Estimates, from a fitted model

# ML-estimated Debye temperature [K]
Fe4Nd2BaTe10 | 195
Ru7Ir3 | 495
Co2MnSn0.3Sb0.7 | 361
SGeNi2 | 326
Pb7Eu6 | 149
Ti4RbSe8 | 198
Nb0.32Ta0.68 | 255
cubic PtCo3Sn (Pm-3m) | 308